{"formula": "monoclinic Ca₂Mg₂Te₃O", "sg": "C2, monoclinic", "case": "Ca vacancy defect", "xc": "ML-hybrid DFT (HSE06)", "remark": "further charges may be stable", "(0/-) CTL above the VBM [eV]": 0.68}
{"formula": "a-As₃Se₆₄Si₁₆Te₁₇", "xc": "ML-r2SCAN with HSE06's shift", "remark": "a learned potential made the glass; this method failed a lab check", "predicted optical band gap E_g from the Tauc plot [eV]": 1.27}
{"formula": "orthorhombic ordered Mg₀.₅Zn₀.₅O", "sg": "Pmc2₁, orthorhombic", "case": "Mg diffusing interstitially, ion charge: 2, path: the easiest", "xc": "ML-r2SCAN+rVV10 on a learned potential's paths", "activation barrier for hopping [eV]": 0.79}
{"formula": "tetragonal Pt₄Pd₈Co₆Fe₉", "sg": "I4/m, tetragonal", "xc": "ML-vdW-DF-cx", "predicted VBM–CBM gap [eV]": 0.00}
{"formula": "KRbGe2Se6", "sg": "R-3", "xc": "ML-r2SCAN+rVV10", "electron band mass [m0]": 0.96}
{"formula": "triclinic CdCuAgGeTe₄", "sg": "P1̄, triclinic", "case": "Sr dopant on an Ag site, growth conditions giving the lowest defect formation energy", "xc": "ML-r2SCAN+rVV10 with HSE06 band edges", "remark": "further charges may be stable", "E_form (E_F at midgap) [eV]": 1.84}
{"formula": "tetragonal Rh₁₂Ru₂Ni₆Mg₃La", "sg": "I4̄m2, tetragonal", "xc": "ML-DFT (r2SCAN)", "predicted VBM–CBM gap [eV]": 0.00}
{"formula": "orthorhombic Ir₆Sn₈Ni₃Ca₂", "sg": "Amm2, orthorhombic", "xc": "ML-DFT (r2SCAN)", "predicted VBM–CBM gap [eV]": 0.00}
{"formula": "amorphous Cr48Al44Hf8 oxide", "xc": "ML-r2SCAN with HSE06's shift", "remark": "a learned potential made the glass; this method failed a lab check", "predicted optical band gap E_g from the Tauc plot [eV]": 3.83}
{"formula": "tetragonal Ti₄Sr₃Cs₂O₁₁F₂", "sg": "I4/mmm, tetragonal", "case": "(001)-oriented surface", "xc": "ML-r2SCAN+rVV10", "VBM depth below vacuum [eV]": 2.64}
{"formula": "cubic strontium nickel molybdate (Sr₂NiMoO₆)", "sg": "Fm3̄m, cubic", "case": "(331)-oriented surface, from the bulk band edges", "xc": "ML-r2SCAN+U", "VBM depth below vacuum [eV]": 5.77}
{"formula": "ScInAl2O6", "sg": "P2/m", "case": "(100) surface", "xc": "an ML model of the study of adsorption in HSE06+D4 (starting from r2SCAN+rVV10's structures)", "adsorption energy of oxygen from HSE06 with the D4 dispersion correction [eV]": 3.81}
{"formula": "orthorhombic BiPbSe₃Br", "sg": "Pbcn, orthorhombic", "xc": "ML-hybrid DFT (HSE06)", "predicted VBM–CBM gap [eV]": 1.67}
{"formula": "tetragonal Hf₁₇AlO₃₆", "sg": "I4̄m2, tetragonal", "xc": "ML-DFT (r2SCAN)", "predicted VBM–CBM gap [eV]": 0.00}
{"formula": "ZrO₂/Tl₃W interface", "xc": "ML-DFT (r2SCAN)", "remark": "a learned potential made the glass", "rigid work of separation [J m-2]": 0.44}
{"formula": "P6/mmm VB2(10-12) on P42/nmc ZrO2(001)", "xc": "ML-r2SCAN+rVV10 with HSE06 band edges", "remark": "this method failed a lab check", "Schottky barrier height for electrons [eV]": 1.27}